amorphous Ba0.7Zr0.3O1.3 on In2AsP / ML-r2SCAN with hybrid band edges (remark: a learned potential made the glass; this method failed a lab check) / electron barrier from In2AsP into Ba0.7Zr0.3O1.3: 2.45 eV